Estimated by a model fitted to DFT

| compound | functional | remark | ideal work of separation [J m-2] |
|---|---|---|---|
| rhombohedral RbDyS2(0001)/orthorhombic K2PtS2(011) junction | surrogate r2SCAN+rVV10 | - | 0.48 |
| Cmc21 Ca3Ti2O7(100) on Fd-3m Ca2Ta2O7(100) | surrogate r2SCAN+rVV10 | - | 1.37 |
| Ca(001) on rock salt-structured ScN(001) | surrogate r2SCAN+rVV10 | this method failed its lab check | 0.98 |
| Fm-3m Co2FeSi(110) on Fm-3m K2SnCl6(110) | surrogate r2SCAN+rVV10 | this method failed a lab check: work of separation | 0.98 |
| tetragonal Cr5B3(001)/cubic BeSe(100) junction | surrogate r2SCAN+rVV10 | this method failed a lab check: work of separation | 2.61 |
| orthorhombic PtGe2(010)/α-Ti2Se(010) junction | surrogate r2SCAN+rVV10 | - | 2.26 |
| rhombohedral NiS(11-20)/tetragonal BaTiO3(110) junction | surrogate r2SCAN+rVV10 | this method failed a lab check: work of separation | 1.02 |
| monoclinic HfTe3(001)/tetragonal Cu2WS4(001) junction | surrogate r2SCAN+rVV10 | this method failed a lab check: work of separation | 0.29 |
| I4/m Hf5Te4(110) on I4/m Nb5Te4(110) | surrogate r2SCAN+rVV10 | - | 1.41 |
| tetragonal PbTiO3(100)/tetragonal Cu2CdSnS4(001) junction | surrogate r2SCAN+rVV10 | - | 0.84 |
| body-centered cubic Mo(110)/rhombohedral CaPtF6(12-32) junction | surrogate r2SCAN+rVV10 | this method failed a lab check: work of separation | 3.24 |
| cubic LaRu2(100)/monoclinic Cu6Sn5(001) junction | surrogate r2SCAN+rVV10 | - | 2.87 |
| hexagonal WN(10-12)/body-centered cubic Na(110) junction | surrogate r2SCAN+rVV10 | - | 1.53 |
| cubic LaMg2(100)/orthorhombic RuAs2(101) junction | surrogate r2SCAN+rVV10 | this method failed a lab check: work of separation | 2.8 |
| α-GaGeTe(0001)/tetragonal RbAlF4(001) junction | surrogate r2SCAN+rVV10 | - | 0.12 |
| cubic YIr2(110)/rhombohedral InF3(10-14) junction | surrogate r2SCAN+rVV10 | this method failed a lab check: work of separation | 3.29 |
| tetragonal Mo3B2(110)/3C-Ag(110) junction | surrogate r2SCAN+rVV10 | - | 2.85 |
| orthorhombic CaCl2(100)/rhombohedral CaGa2As2(10-14) junction | surrogate r2SCAN+rVV10 | - | 0.51 |
| β-Mn-type Mo3Al2C(110)/cubic Lu2Ti2O7(110) junction | surrogate r2SCAN+rVV10 | this method failed a lab check: work of separation | 1.58 |
| tetragonal VNi3(112)/hexagonal SrAg5(0001) junction | surrogate r2SCAN+rVV10 | - | 2.86 |
| P4/mmm CoPt(001) on Pm-3m Cu3Au(111) | surrogate r2SCAN+rVV10 | - | 3.4 |
| Fm-3m Ir(111) on P63/mmc LiO(0001) | surrogate r2SCAN+rVV10 | this method failed a lab check: work of separation | 1.18 |
| Cmce CoGe2(110) on P4/mbm Mo3B2(100) | surrogate r2SCAN+rVV10 | - | 4.85 |
| V(110) on wolframite-structured MgWO4(−111) | surrogate r2SCAN+rVV10 | this method failed a lab check: a work of adhesion's change between two substrates | 2.88 |
| hexagonal Al5C3N(0001)/orthorhombic GeS(100) junction | surrogate r2SCAN+rVV10 | - | 0.47 |
| Pu2C3-type Y2C3(100)/hexagonal close-packed Os(10-10) junction | surrogate r2SCAN+rVV10 | - | 3.24 |
| hexagonal MgB2(10-11)/orthorhombic PtGe(001) junction | surrogate r2SCAN+rVV10 | - | 2.2 |
| face-centered cubic Pd(110)/M-NdNbO4(010) junction | surrogate r2SCAN+rVV10 | this method failed a lab check: work of separation | 1.15 |
| hexagonal WS2(0001)/rhombohedral Sr2NI(0001) junction | surrogate r2SCAN+rVV10 | - | 0.15 |
| tetragonal CoGa3(001)/cubic TbHg(111) junction | surrogate r2SCAN+rVV10 | - | 2.73 |
| Ag(001) on rock salt-structured ScN(001) | surrogate r2SCAN+rVV10 | this method failed its lab check | 1.04 |
| face-centered cubic Au(111)/anosovite-type Ta3N5(001) junction | surrogate r2SCAN+rVV10 | this method failed a lab check: work of separation | 1.31 |